Surrogate-model predictions for materials that may not exist (not simulated directly).

crystal	space group	case	method	remark	result
amorphous Zn85Sn15 oxide	-	-	ML-r2SCAN+rVV10	a learned potential made the glass	E$_{form}$ -1.59 eV/atom
tin monotelluride (SnTe)	R3m, no. 160	antimony replacing tellurium (SbTe)	ML-HSE06	further charges may be stable	E(-1/0) - E$_{VBM}$ 0.00 eV
BaZr(PO4)2	P-3	-	ML-r2SCAN	-	conduction-band effective mass 2.65 m0
Zr$_{2}$CP	P$\bar{3}$, no. 147	-	ML-r2SCAN	-	estimated band-gap energy 0.00 eV
SrYNi$_{2}$P$_{2}$	P$\bar{3}$m1, no. 164	-	ML-r2SCAN	-	Drude plasma energy ħΩ_p 3.82 eV
NbB(010) with an Ir(001) overlayer	-	-	ML-r2SCAN+rVV10	this method failed a lab check	separation work 5.84 J m⁻²
Cs$_{3}$MnBr$_{5}$(112) surface	I4/mcm, no. 140	-	ML-r2SCAN+U+rVV10	-	surface energy σ 0.23 J m⁻²
NpUSi$_{4}$Ru$_{4}$	P3, no. 143	-	ML-r2SCAN	-	estimated band-gap energy 0.00 eV
MgSiN$_{2}$(100) with a Pt$_{3}$Sn(111) overlayer	-	-	ML-r2SCAN+rVV10 with HSE06 band edges	-	electron Schottky barrier 3.68 eV
BaSBr$_{4}$(110) surface	I4, no. 79	-	ML-r2SCAN	-	ionization potential (IP) 6.74 eV
Ba$_{52}$Ge$_{11}$Se$_{37}$ glass	-	-	ML-r2SCAN with HSE06's shift	a learned potential made the glass; this method failed a lab check	estimated optical band gap E$_{g}$ from the Tauc plot 1.94 eV
V$_{24}$Ga$_{3}$Si$_{2}$Pb$_{3}$	P1, no. 1	-	ML-r2SCAN	-	formation energy from the elements -0.15 eV/atom
Al$_{0.0625}$Ga$_{0.9375}$As$_{0.8125}$P$_{0.1875}$/In$_{0.25}$Al$_{0.125}$Ga$_{0.625}$As heterostructure on In$_{0.25}$Al$_{0.75}$P(001)	-	-	ML-HSE06 with spin–orbit coupling	this method failed a lab check	ΔE$_{v}$ (Al$_{0.0625}$Ga$_{0.9375}$As$_{0.8125}$P$_{0.1875}$ relative to In$_{0.25}$Al$_{0.125}$Ga$_{0.625}$As) -0.19 eV
Cs$_{18}$Y$_{4}$Te$_{3}$I$_{18}$Cl$_{6}$	P$\bar{1}$, no. 2	-	ML-r2SCAN	-	clamped-ion permittivity ε$_{∞}$ computed with the r2SCAN functional 3.04
KSeBr3	P-4m2	-	ML-HSE06	-	estimated band-gap energy 2.36 eV
Cmcm NaAlF4(010) on Fm-3m NiO(100)	-	-	ML-r2SCAN+rVV10 with HSE06 band edges	-	ΔE$_{v}$ (NaAlF$_{4}$ relative to NiO) -4.47 eV
Ca$_{3}$Pt$_{2}$Ag$_{2}$Ge$_{4}$	Immm, no. 71	-	ML-r2SCAN	-	K$_{0}$ 82 GPa
CuInSeS	Cc, no. 9	phosphorus replacing sulfur (PS), in the growth regime where the defect forms most readily	ML-r2SCAN with HSE06 band edges	further charges may be stable	midgap formation energy 0.92 eV
YS$_{3}$	P$\bar{4}$2$_{1}$m, no. 113	neutral yttrium-site vacancy (VY), μ_Y at the Y-rich limit	ML-r2SCAN+rVV10	-	E$_{f}$ 8.19 eV
C$_{14}$H$_{30}$O$_{22}$S$_{2}$Zn	P$\bar{1}$, no. 2	-	ML-r2SCAN+rVV10	-	effective mass of holes 10.9 m0
Sc4Ir12P	Im-3m	-	ML-r2SCAN	-	Drude plasma energy ħΩ_p 3.90 eV
CaMoO$_{4}$(112) with an Au(001) overlayer	-	-	ML-r2SCAN+rVV10 with HSE06 band edges	-	electron Schottky barrier 1.25 eV
Al$_{0.75}$Ga$_{0.25}$As$_{0.3125}$P$_{0.6875}$/Al$_{x}$Ga$_{1-x}$P (x = 0.8125) heterostructure on GaP(001)	-	-	ML-HSE06 with spin–orbit coupling	this method failed a lab check	ΔE$_{v}$ (Al$_{0.75}$Ga$_{0.25}$As$_{0.3125}$P$_{0.6875}$ relative to Al$_{0.8125}$Ga$_{0.1875}$P) 0.32 eV
As$_{18}$S$_{32}$Sb$_{39}$Te$_{11}$ glass	-	-	ML-r2SCAN+rVV10	a learned potential made the glass	dens. 4.86 g/cm³